{"formula": "amorphous Sn71Ta29 oxide", "xc": "ML-r2SCAN+rVV10", "remark": "a learned potential made the glass", "formation energy per atom [eV atom⁻¹]": -2.1}
{"formula": "amorphous Si62Ta38 oxide", "xc": "ML-r2SCAN+rVV10", "remark": "a learned potential made the glass", "formation energy per atom [eV atom⁻¹]": -3.0}